Estimates, from a fitted model

Table. ML-estimated atomic volume [Å³].
RbAl3H6S2O14, 9.6
Zn0.97Mg0.03, 15.4
P4/nmm Rb0.9Cs0.1F, 23
GdSi2Fe3, 14.5
LaIn1.9AgBi0.1, 25
B3C6Ga2H7O6, 11.4
Cs2PCl3F2, 29
SbS2NF10, 15.7
Tm4Os2O11, 12.2
K3Tl2P3O12, 14.3
P-3m1 Na2PtF6, 12.9
La2B2MoO9, 12.8
GdIr0.75Ni0.25Sn, 21
LaMo6O8, 12.4
InH6C6BrO3, 12.4
Fe0.6Cu0.4Al2O4, 9.6
YbBi2O4F, 14.7
P21/c CsCAs5, 29
Y3Ge7W, 19.3
GdCoO3, 10.5
V6I2F3, 17.2
R3 CaMn2O6W, 11.9
Fd-3m GdIr1.75Ni0.25, 17.6
NdBPd2, 16.5
GeBrAsO5, 15.3
Y3Cu4Si6, 16.5
SrTe4O9, 16.0
Na2CdH4(MoO5)2, 12.3
SrCuBF, 15.5
MoC3OS2Br7, 26
Pca2_1 WS0.96Se0.04F4, 17.4
Ag2Ti2Nb2O, 15.2